Machine-learning estimates, not calculations

{"compound": "Rh (001) on top of Ti-ended CaTiO3 (010) (orthorhombic perovskite type)", "method": "estimated r²SCAN+rVV10", "remark": "this method failed a lab check: a work of adhesion's change between two substrates", "interface separation energy [J/m2]": 1.92}
{"compound": "Pm-3m Sr3SnO(100) on R-3 MgTiO3(10-14)", "method": "estimated r²SCAN+rVV10", "remark": "this method failed a lab check: work of separation", "work of separation per unit area [J/m2]": 1.16}
{"compound": "Pm-3m NbRh3(110) on Fm-3m LaH2(110)", "method": "estimated r²SCAN+rVV10", "work of separation per unit area [J/m2]": 3.51}
{"compound": "Pmn21 Ag3PSe4 (010)/P-3m1 SnSe2 (0001) junction", "method": "estimated r²SCAN+rVV10", "work of separation per unit area [J/m2]": 0.29}
{"compound": "Fm-3m KBr (110)/P42/nmc ZrO2 (101) junction", "method": "estimated r²SCAN+rVV10", "work of separation per unit area [J/m2]": 0.51}
{"compound": "Ga(010) on PdSi(111) (MnP structure)", "method": "estimated r²SCAN+rVV10", "remark": "this method has passed no lab check, and failed one on pairs that react", "interface separation energy [J/m2]": 2.01}
{"compound": "P-3m1 SiTe2 (0001)/Pm-3m MgAu (100) junction", "method": "estimated r²SCAN+rVV10", "work of separation per unit area [J/m2]": 1.6}
{"compound": "Fd-3m TiW (111) [bcc (111)]/P6/mmm SrPd5 (10-10) junction", "method": "estimated r²SCAN+rVV10", "work of separation per unit area [J/m2]": 5.1}
{"compound": "Fe (110) on top of Sc-ended ScB2 (11−21) (aluminium diboride type)", "method": "estimated r²SCAN+rVV10", "remark": "this method has passed no lab check, and failed one on pairs that react", "interface separation energy [J/m2]": 3.39}
{"compound": "Im-3m Mo(110) on F-43m ScPtSb(110)", "method": "estimated r²SCAN+rVV10", "remark": "this method failed a lab check: work of separation", "work of separation per unit area [J/m2]": 3.61}
{"compound": "P41212 SiO2 (101)/F-43m BN (111)B junction", "method": "estimated r²SCAN+rVV10", "work of separation per unit area [J/m2]": 2.85}
{"compound": "C2/m Ni3Sn4 (100)/P-6m2 NbN (10-11) junction", "method": "estimated r²SCAN+rVV10", "work of separation per unit area [J/m2]": 3.55}